Values estimated by a neural network for known or invented materials (not first-principles results).

| crystal | space group | case | method | IP [eV] |
|---|---|---|---|---|
| CuAlO2 (0001) surface | P63/mmc | from the bulk band edges | ML-HSE06 | 4.8 |